| Formula | Symmetry | System | Method | Result |
|---|---|---|---|---|
| Sr8InIrPdW | R-3m | - | ML-r2SCAN | spectral reflectance R(λ) at 450 nm 44.1 % |
| HgAgLiGeS4 | Pc, No. 7 | hydrogen interstitial | ML-r2SCAN, against HSE06's band edges | min(E_T − E_V, E_C − E_T) for the deepest defect level 0.362 eV |